Estimates for ideal, clean interfaces

We ran ML-predicted r2SCAN+rVV10 on tetragonal Mo₃B₂ (100)/δ-ZnCl₂ (010) (remark: this method failed a lab check: work of separation) and found that its separation work is 2.2 J/m2.

When Fm-3m Co2MnSn(100) on P63/mmc Ta2AlC(0001) is calculated with ML-predicted r2SCAN+rVV10, the separation work is 5.2 J/m2.

We ran ML-predicted r2SCAN+rVV10 on tetragonal niobium phosphide (001)/antiperovskite Sr₃BiN (100) (remark: this method failed a lab check: work of separation) and found that its separation work is 1.7 J/m2.

When tetragonal Zr₂Ni (101)/CrB-type tantalum monoboride (001) is calculated with ML-predicted r2SCAN+rVV10, the separation work is 4.8 J/m2.